Formula	Symmetry	Theory	Result
Pt2Sr3	R-3, #148	ML-PBEsol	ρ 7.53 g cm⁻³
Y6Zr3C8	P-3m1, #164	ML-r²SCAN	Young's modulus 173 GPa
Ag3AsSe3W	Cm, #8	ML-r²SCAN	universal anisotropy index (5G_V/G_R + K_V/K_R − 6) 1.60
iron (110) on top of tantalum disilicide (10−11)	-	ML-r2SCAN+rVV10	interfacial distance 1.61 Å